{"formula": "FeSi(110) (P213) on a Cu3NbS4(110) (P-43m) substrate", "xc": "ML-r2SCAN+rVV10 with HSE06 band edges", "band offset VBM(FeSi) − VBM(Cu3NbS4) [eV]": 0.7}
{"formula": "Sb2Te3(0001) (R-3m) on an YN(100) (Fm-3m) substrate, fit 2", "xc": "ML-r2SCAN+rVV10 with HSE06 band edges", "band offset VBM(Sb2Te3) − VBM(YN) [eV]": -0.1}
{"formula": "ZnSe(110) (F-43m) on a Mg2GeO4(110) (Fd-3m) substrate", "xc": "ML-r2SCAN+rVV10 with HSE06 band edges", "band offset VBM(ZnSe) − VBM(Mg2GeO4) [eV]": 2.5}
{"formula": "RbTbS2(10-14) (R-3m) on a MgB7(001) (Imma) substrate", "xc": "ML-r2SCAN+rVV10 with HSE06 band edges", "remark": "4f levels left out", "band offset VBM(RbTbS2) − VBM(MgB7) [eV]": -1.2}